Estimates for ideal, clean interfaces

When P63mc InN(11-20) on P63/mmc MoTe2(0001) is calculated with surrogate r²SCAN+rVV10, the work of separation is 0.4 J m-2.

We ran surrogate r²SCAN+rVV10 on indium(001) (I4/mmm) with a TiRu(110) (Pm3̄m) overlayer and found that its work of separation is 2.7 J m-2.

We ran surrogate r²SCAN+rVV10 on strontium disulfide (001) (I4/mcm) with a gold(I) bromide (001) (P4₂/ncm) overlayer and found that its work of separation is 0.2 J m-2.

We ran surrogate r²SCAN+rVV10 on Pnma Cr3C2(001) on Fm-3m HoN(100) (remark: this method failed a lab check: work of separation) and found that its work of separation is 2.7 J m-2.